crystal & theory & remark & interfacial work of separation [J/m^2] \\
\hline
LaB$_{12}$(110) (Fm-3m) covered by orthorhombic BaPd(010), coincidence cell 2 & ML-r2SCAN+rVV10 & this method failed a lab check & 1.84 \\
tetragonal CuInSe$_2$(101) covered by cubic ZnS(100) & ML-r2SCAN+rVV10 & this method failed a lab check & 0.98 \\
hexagonal Li$_3$As(10-11) covered by tetragonal Ir$_3$Si(110) & ML-r2SCAN+rVV10 & this method failed a lab check & 2.64 \\
rhombohedral KErS$_2$(10-14) covered by orthorhombic Hf$_3$AlN(001), coincidence cell 2 & ML-r2SCAN+rVV10 & this method failed a lab check & 1.09 \\
hexagonal MoSe$_2$(0001) covered by rhombohedral Pt$_2$Te$_3$(0001) & ML-r2SCAN+rVV10 & this method failed a lab check & 0.34 \\
hexagonal MoTe$_2$(0001) covered by fluorite CaF$_2$(110) & ML-r2SCAN+rVV10 & this method failed a lab check & 0.29 \\
P3121 IrGe4(10-11) on Pca21 HfO2(210) & ML-r2SCAN+rVV10 & this method failed a lab check & 1.28 \\
δ-UO$_3$(100) covered by cubic BaSnO$_3$(100) & ML-r2SCAN+rVV10 & this method failed a lab check & 1.52 \\
δ-NbN(100) covered by orthorhombic Ru$_2$Si(100) & ML-r2SCAN+rVV10 & this method failed a lab check & 3.80 \\
Pm-3m TaIr3(100) on R32 Ni3Se2(10-11) & ML-r2SCAN+rVV10 & this method failed a lab check & 3.02 \\
β-TeO$_3$(0001) covered by tetragonal SrTiN$_2$(001) & ML-r2SCAN+rVV10 & this method failed a lab check & 2.78 \\
fcc Rh(100) covered by pyrite-type PtAs$_2$(100), coincidence cell 2 & ML-r2SCAN+rVV10 & this method failed a lab check & 3.53 \\